Estimated by a model fitted to DFT

At the ML-predicted HSE06 level, the S–Ba complex (SO–BaGa) in beta-Ga₂O₃ in #12 shows a binding energy (positive if they attract) (Ba_Ga(-1) + S_O(0) → Ba_Ga–S_O(-1)) of 0.06 eV.
According to estimated HSE06, the Ge–Cl complex (GeMo–ClS) in 2H-MoS₂ in #194 has a binding energy (positive if they attract) (Cl_S(+1) + Ge_Mo(-1) → Cl_S–Ge_Mo(0)) of 0.85 eV.